AlxGa1−xAs (x = 0.125)/InxAl1−xP (x = 0.6875) heterojunction, pseudomorphic on In0.25Ga0.75As(001); ML-HSE06+SOC (remark: this method failed a lab check); hole barrier from the first layer into the second: 0.60 eV